These notes report only estimates from a machine-learned model of what the named methods would give, not calculations or measurements. Some random noise has been added.

The ML-r²SCAN number for the interfacial work of separation (both surfaces relaxed, impurity retained by the one that binds it more strongly) of the RuAl(110)/YAlO₃(100) boundary decorated with F at 10.5 atoms per nm² (remark: not checked against measurements) is 1.1 J/m².
The predicted work of separation after relaxation for Tl(0001) on TaSi₂(101̄1) with N at a dose of 3.4e14 cm^-2 where the two meet (remark: not checked against measurements), using ML-r²SCAN, is about 1.0 J/m².
Going by ML-r²SCAN+rVV10, the work of separation (relaxed separated slabs minus the joined interface, per unit area, with the impurity on its preferred side) for the Pd(111)/Ti-terminated TiB₂(0001) interface with 5.4 atoms/nm² of F (remark: this method has passed no lab check, and failed one on pairs that react) should be 2.65 J/m².
Applied to rutile-structured SiO₂(110) coated with Bi(0001), with 1.0e15 atoms/cm² of B at the boundary (remark: not checked against measurements), ML-r²SCAN gives the relaxed separation work (lower of the values for leaving the impurity on the film or on the substrate) as 0.1 J/m².
We report the ML-r²SCAN relaxed separation energy per unit area for TiN(001)/Hf-terminated HfB₂(0001) with a sheet density of 7.8e14 H atoms per cm² between film and substrate (remark: not checked against measurements) as 1.19 J/m².
The ML-r²SCAN result for the relaxed separation energy per unit area of Au(001)/Y₂SiO₅(1̄11) with 6.6 B atoms per square nanometre between film and substrate (remark: not checked against measurements) is 0.7 J/m².
Within the ML-r²SCAN approximation, the relaxed adhesion energy (work per area to split the interface, minimized over which surface keeps the impurity) for the Cd(0001)/MoSi₂(110) interface with 3.8 Zr atoms per square nanometre (remark: not checked against measurements) takes the value 1.8 J/m².
The ML-r²SCAN functional places the relaxed work of separation (impurity left on the energetically preferred surface) for Pb(111) deposited over Mn impurities at 3.8e14 cm⁻² on MgF₂(110) (remark: not checked against measurements) at 0.1 J/m².
Our ML-r²SCAN estimate of the relaxed separation energy per unit area for an overlayer of Li(110) on TaN-terminated Ta₂N(1̄21̄1) with 5.9 Zr atoms per square nanometre at the buried interface (remark: not checked against measurements) is about 1.7 J/m².
The predicted work of separation (relaxed separated slabs minus the joined interface, per unit area, with the impurity on its preferred side) for the Au(111)/PdSi(111) interface with H at a coverage of 1.06 ML (remark: not checked against measurements), using ML-r²SCAN, is 0.5 J/m².
The predicted work of separation after relaxation for Ag(001) on Ta-terminated ε-TaN-structured TaN(0001) with 13.7 P atoms per square nanometre where the two meet (remark: not checked against measurements), using ML-r²SCAN, is 0.9 J/m².
